Estimates, from a fitted model

# ML-estimated ionization potential I_p [eV]; ML-estimated Debye temperature [K]; ML-estimated band gap [eV]
CaMg2Sb1.6As0.4 4.12, 302, 1.2
Ag$_4$Si$_2$Te$_5$ 5.43, 144, 1.1
BrCl (bromine monochloride) 7.61, 128, 2.5
BaCaSeF 3.94, 256, 2.8
KLi$_2$Sb 3.24, 271, 1.5
Zn$_{0.78}$Sn$_{1.22}$N$_2$ 5.78, 434, 1.4
La2GaTe2ICl4 [C2/c] 6.27, 178, 2.2
SiHgSN [R3m] 6.43, 222, 2.5
BaTa$_{0.02}$Ti$_{0.98}$O$_3$ 6.74, 415, 3.2
Cl$_5$H$_6$SeSr$_2$Ta 6.35, 225, 3.2
HgH$_4$C$_6$N$_3$Cl$_2$ 7.01, 188, 3.4